Estimates from a network trained on simulations (not simulated directly)

When Ti₈Fe₃Te₃Pb₄ [#123] is calculated with ML-r²SCAN, the longitudinal speed of sound is 3.7 km/s.
When Sr₂Ag₂In intermetallic [#65] is calculated with ML-r²SCAN, the elastic modulus c13 is 29 GPa.
When beryllium aluminum titanium oxide (BeAl₂TiO₆) [#62] is calculated with ML-HSE, the magnetic moment per atom is 0.00 Bohr magnetons per atom.
We ran ML-r²SCAN on platinum aluminum fluoride (PtAlF₆) [#2] and found that its elastic modulus c44 is 55 GPa.